# Machine-learning estimates for possibly hypothetical materials (not simulated directly)

With ML-r2SCAN+rVV10 with HSE06 band edges, we obtain for P6/mmm MgB2(10-10) on R-3 ZnSnF6(01-12) (remark: this method failed a lab check) a φ$_{Bn}$ of 0.38 eV.
Calculations on CaSi on amorphous HfO2 with ML-DFT (r2SCAN) (remark: a learned potential made the glass) yield an unrelaxed work of separation of 2.52 J/m².
With ML-hybrid DFT (HSE06), we obtain for the (03-32) surface of La2Ti4O11 (P321) (from the bulk band edges) a valence band maximum below the vacuum level of 7.52 eV.
With ML-DFT (r2SCAN), we obtain for tetragonal KLa$_{2}$Ti$_{2}$NbO$_{10}$ (101) (P4mm, tetragonal) a surface formation energy of 0.96 J/m².
With ML-DFT (r2SCAN), we obtain for the (210) surface of Li2CuTaS4 (P-42m) a surface formation energy of 0.38 J/m².
Calculations on Ca2RuH6 (Fm-3m) with ML-DFT (r2SCAN) yield an electronic part of the relative permittivity (ε$_{el}$) of 4.24.
Calculations on C22H28Cl6O2Sn2 (P-1) with ML-r2SCAN+rVV10 yield a hole eff. mass of 6.7 mₑ.
Calculations on Sr3Mn2O7 (I4/mmm) with ML-r2SCAN+U and PBEsol+U yield an electronic part of the relative permittivity (ε$_{el}$) of 7.32.
With ML-DFT (r2SCAN), we obtain for an isolated Hf impurity in Rh (metallic rhodium) a solution energy E$_{sol}$ (elemental solute reference) of -2.62 eV.
With ML-RPBE, we obtain for orthorhombic GdHg$_{5}$ (131) (Cmmm, orthorhombic) an E$_{ads}$(S) from RPBE of -1.12 eV.
Calculations on the Ta(Re) alloy at 750 K with ML-DFT (r2SCAN) yield a ΔG$_{seg}$ at grain boundaries of -0.14 eV.
With ML-r2SCAN+rVV10 with HSE06 band edges, we obtain for the PtTe–1L germanium monosulfide interface (remark: this method failed a lab check) a φ$_{Bn}$ of 1.56 eV.
Calculations on a-Zr$_{29.6}$La$_{9.9}$O$_{33.9}$N$_{26.7}$ with ML-r2SCAN+rVV10 (remark: a learned potential made the glass) yield a formation energy of -2.76 eV per atom.
Calculations on Ba4Zn4CuP6Pt (P21) with ML-DFT (r2SCAN) yield an E$_{form}$ of -0.90 eV per atom.
Calculations on a-Sn-In-Ge-Y-O (cation ratio Sn:In:Ge:Y = 55:25:16:4) with ML-r2SCAN+rVV10 (remark: a learned potential made the glass) yield an elastic modulus of 114 GPa.
Calculations on the (401) surface of TlCu3Te2 (C2/m) with ML-r2SCAN+rVV10 yield a valence band maximum below the vacuum level of 4.27 eV.
Calculations on hexagonal MnAs$_{5}$ (P6/mmm, hexagonal) with ML-DFT (r2SCAN) yield an intrinsic resistivity at 300 K of 46.3 micro-ohm cm.
With ML-DFT (r2SCAN), we obtain for trigonal Sr$_{2}$Pd$_{4}$InSn (01$\bar{1}$7) (P$\bar{3}$m1, trigonal) a surface formation energy of 0.88 J/m².
With ML-r2SCAN+rVV10, we obtain for rhombohedral NiPdTe$_{6}$ (R$\bar{3}$, rhombohedral) a shear modulus G of 25.7 GPa.
With ML-HSE06+D3, we obtain for triclinic In$_{5}$SnSb$_{3}$S (P1, triclinic) an estimated band gap of 0.28 eV.
With ML-r2SCAN+rVV10, we obtain for copper(001)/baddeleyite-type zirconia($\bar{1}$11) (remark: this method failed a lab check) a work of separation of 1.10 J/m².
Calculations on the (013) surface of Ta3Mn12B2C8 (Amm2) with ML-RPBE yield an E$_{ads}$ of CO (RPBE) of -1.52 eV.
With ML-hybrid DFT (HSE06), we obtain for Na2Zr2NbN5 (Cm) an estimated band gap of 2.15 eV.
With ML-r2SCAN+rVV10 with HSE06 band edges, we obtain for a Sn-on-Sb substitution in rhombohedral BiSbTe$_{3}$ (R3m, rhombohedral) (remark: further charges may be stable) an acceptor ionization energy (0/-) of 0.00 eV.